Surrogate-model predictions

Within estimated HSE06, Be on Zr's site next to Mg on Hf's site in HfZrO4 (Pc) (an ordered alloy) (remark: shallow levels aren't counted) is found to have a ε(0/-1) referenced to the valence band edge of 1.47 eV.
Y on Hf's site next to interstitial Mn in monoclinic HfO2 was studied in ML-predicted HSE06, where its binding energy of the -1 complex equals 0.18 eV.
F in place of one O atom next to In in place of one Zr atom in monoclinic ZrO2 (P21/c) was studied in ML-estimated HSE06 (remark: shallow levels aren't counted), where its energy of the +1/0 transition above the valence band top equals 0.34 eV.
Within surrogate HSE06, the P_N substitutional defect and interstitial C on neighbouring sites in wurtzite GaN (remark: shallow levels aren't counted) is found to have a 0/-1 transition level relative to the CBM (downward) of 0.18 eV.
Within surrogate HSE06, one Cu atom in an interstitial position with the Cu_i defect as its nearest neighbour in α-quartz SiO2 is found to have a binding energy (positive if they attract) (Fermi level at the conduction band's bottom) of 0.05 eV.
The Hf-on-In substitution adjacent to the W-on-In substitution in bixbyite In2O3 was studied in ML-predicted HSE06, where its defect-pair binding energy for Hf_In(+1) + W_In(+3) + e⁻ → Hf_In–W_In(+3) equals -0.53 eV.
Within estimated HSE06, P interstitial in charge state +3 in zinc-blende GaAs is found to have a migration barrier of 1.34 eV.
The first-neighbour pair formed by Sb on the W sublattice and Hf occupying one W site in bulk 2H-WS2 was studied in ML-estimated HSE06, where its binding energy (attraction positive) for Hf_W(-2) + Sb_W(-1) → Hf_W–Sb_W(-3) equals -0.92 eV.
Within ML-predicted HSE06, Ta on Ga's site next to Ti on Ga's site in β-Ga2O3 (C2/m) is found to have a complex binding energy for total charge +1 of 0.14 eV.
Within ML-predicted HSE06, Be on Al's site next to Ge on Al's site in α-Al2O3 (remark: shallow levels aren't counted) is found to have a ε(-2/-4) referenced to the valence band edge of 8.09 eV.
A single Al atom replacing Si next to the B-on-Hf substitution in HfSiO4 (I41/amd) was studied in ML-estimated HSE06, where its binding energy of the complex formed via Al_Si(-1) + B_Hf(0) → Al_Si–B_Hf(-1) equals 0.75 eV.
Within ML-estimated HSE06, substitutional Ti on the Ge sublattice beside substitutional Cl on the O sublattice in hexagonal GeO2 is found to have an energy gain upon Cl_O(+1) + Ti_Ge(0) → Cl_O–Ti_Ge(+1) of 0.25 eV.
Within ML-predicted HSE06, Ca occupying one B site in the first coordination shell of the N vacancy in h-BN (P63/mmc) is found to have a binding energy (positive if they attract) (Ca_B(-1) + v_N(0) → Ca_B–v_N(-1)) of 3.84 eV.
Within ML-HSE06, the As_Te-F_Te complex in zinc-blende CdTe (remark: shallow levels aren't counted) is found to have a +2/0 ionization level above the VBM of 0.07 eV.
Within ML-predicted HSE06, an Al_Si substitution paired with Zn replacing a Si atom in Si-I is found to have an energy released by the reaction Al_Si(-1) + Zn_Si(+1) → Al_Si–Zn_Si(0) of 1.16 eV.
Within ML-HSE06, the nearest-neighbour pair of Ti at a site normally held by Si and Al at a site normally held by C in 4H-SiC is found to have a complex binding energy with E_F at the valence band's top of 0.73 eV.